# Machine-learning estimates (not first-principles results)

* triclinic Se12H12F12 (P-1, #2): ML-r²SCAN+rVV10 hole effective mass mh* 0.89 m₀
* rhombohedral Li3NSeS3 (R3c, #161): ML-r²SCAN hole effective mass mh* 1.77 m₀
* orthorhombic Ba2AsO3N (Pnma, #62): ML-r²SCAN+rVV10, averaged at 300 K mean hole effective mass mh* 2.02 m₀
* tetragonal C5H6N2O4 (P4/m, #83): ML-r²SCAN+rVV10 hole effective mass mh* 6.7 m₀
* MgZnSe2 (Pmn21): ML-r²SCAN+rVV10 hole effective mass mh* 0.95 m₀
* monoclinic LuBaSbS4 (P2_1/m, #11): ML-r²SCAN+rVV10 hole effective mass mh* 1.01 m₀
* aragonite-type neodymium borate: ML-r²SCAN hole effective mass mh* 1.90 m₀
* orthorhombic calcium silver lanthanum sulfide CaAgLaS3 (Cmcm, #63): ML-r²SCAN hole effective mass mh* 1.47 m₀